Calculated results with some random noise added

{"formula": "zinc-blende InP", "sg": "F-43m", "case": "Cd on In's site next to a vacancy of In", "xc": "approximate HSE06", "remark": "Cd_In–v_In(0) can rearrange into a lower defect; the host may rearrange around Cd_In–v_In(0); Cd_In–v_In can rearrange into a lower defect; v_In(0) can rearrange into a lower defect; the host may rearrange around v_In(0); v_In can rearrange into a lower defect", "Eb (> 0 is attractive) for neutral defects [eV]": 2.45}
{"formula": "wurtzite ZnO", "sg": "P63mc", "case": "Na on Zn's site next to S on O's site", "xc": "approximate HSE06", "remark": "Na_Zn–S_O(+5) can rearrange into a lower defect; the host may rearrange around Na_Zn–S_O(+5); Na_Zn–S_O(+5) may not be converged; a level of Na_Zn may be missing; the host may rearrange around S_O(+2)", "Eb (> 0 is attractive) for EF at the VBM [eV]": 4.24}
{"formula": "beta-Ga2O3", "sg": "C2/m", "case": "complex formed by interstitial Ga and S at the O position", "xc": "approximate HSE06", "remark": "S_O–Ga_i(+3) may not be converged", "E_CBM - E(+/3+) [eV]": 0.77}
{"formula": "gallium nitride GaN", "case": "complex formed by Zn at the Ga position and Li at the Ga position", "xc": "approximate HSE06", "E(2-/-) - E_VBM [eV]": 0.94}
{"formula": "monoclinic HfO2", "sg": "P21/c", "case": "complex formed by an O-site vacancy and S at the O position", "xc": "approximate HSE06", "remark": "a level of S_O–v_O may be missing", "E(2-/0) - E_VBM [eV]": 6.04}
{"formula": "alpha-Al2O3", "sg": "R-3c", "case": "F on O's site next to La on Al's site", "xc": "approximate HSE06", "Eb (> 0 is attractive) for neutral defects [eV]": 1.46}
{"formula": "aluminum nitride AlN", "case": "complex formed by a N-site vacancy and Ge at the Al position", "xc": "approximate HSE06", "remark": "Ge_Al–v_N(+4) may not be converged; at or just beyond a band edge in HSE06", "E(3+/4+) - E_VBM [eV]": 0.08}
{"formula": "monoclinic ZrO2", "sg": "P21/c", "case": "C on O's site next to Hf on Zr's site", "xc": "approximate HSE06", "Eb (> 0 is attractive) for (C_O-Hf_Zr)′′ from C_O′′ + Hf_Zr× [eV]": 0.39}